Surrogate-model predictions

When cubic CsH (110) with a rock-salt NiO (100) overlayer is calculated with ML-r2SCAN+rVV10, the work of separation is 0.51 J/m2.
We ran ML-r2SCAN+rVV10 on tetragonal LaOCl (001) with a tetragonal YSi<sub>2</sub> (001) overlayer (remark: this method failed a lab check: work of separation) and found that its work of separation is 0.65 J/m2.
When orthorhombic RuGa<sub>2</sub> (001) with a PbFCl-type LaSF (001) overlayer is calculated with ML-r2SCAN+rVV10, the work of separation is 1.19 J/m2.
We ran ML-r2SCAN+rVV10 on P4/mmm TiAl(001) on C2/m BiSe2(10-1) (remark: this method failed a lab check: work of separation) and found that its work of separation is 3.79 J/m2.
When cubic Li<sub>2</sub>S (110) with a fcc Cu (111) overlayer is calculated with ML-r2SCAN+rVV10 (remark: this method failed a lab check: work of separation), the work of separation is 1.01 J/m2.
When the ruthenium diboride-structured OsB<sub>2</sub> (210)/Au (001) interface is calculated with ML-r2SCAN+rVV10 (remark: this method has passed no lab check, and failed one on pairs that react), the work of separation is 2.52 J/m2.
When P-3m1 TiS2(0001) on Fm-3m K2Te(110) is calculated with ML-r2SCAN+rVV10, the work of separation is 0.36 J/m2.
We ran ML-r2SCAN+rVV10 on cubic Ge (111) with a CsCl-type NdHg (111) overlayer (remark: this method failed a lab check: work of separation) and found that its work of separation is 2.13 J/m2.
We ran ML-r2SCAN+rVV10 on cubic SrTl (100) with a cubic SrPd<sub>2</sub> (100) overlayer and found that its work of separation is 2.13 J/m2.
We ran ML-r2SCAN+rVV10 on tetragonal AcOBr (001) with an orthorhombic In<sub>4</sub>Te<sub>3</sub> (010) overlayer and found that its work of separation is 0.2 J/m2.
We ran ML-r2SCAN+rVV10 on Pmmn CuTe(001) on I4/mmm Ba2SnO4(001) (remark: this method failed a lab check: work of separation) and found that its work of separation is 0.36 J/m2.
We ran ML-r2SCAN+rVV10 on Pm-3m Pd3Sn(111) on P-3m1 ZrS2(0001) (remark: this method failed a lab check: work of separation) and found that its work of separation is 0.84 J/m2.
When tetragonal CuGaSe<sub>2</sub> (101) with a hcp Os (10-10) overlayer is calculated with ML-r2SCAN+rVV10 (remark: this method failed a lab check: work of separation), the work of separation is 2.11 J/m2.
When the wolframite-structured ZnWO<sub>4</sub> (010)/CoAl (110) interface is calculated with ML-r2SCAN+rVV10 (remark: this method failed a lab check: a work of adhesion's change between two substrates), the work of separation is 1.25 J/m2.
When Pt3Sn(111) on Nb2O5(100) (B-type pentoxide structure) is calculated with ML-r2SCAN+rVV10 (remark: this method failed a lab check: a work of adhesion's change between two substrates), the work of separation is 0.93 J/m2.
When γ′-Cu<sub>3</sub>Al (001) with a CrB-type NiB (111) overlayer is calculated with ML-r2SCAN+rVV10, the work of separation is 2.78 J/m2.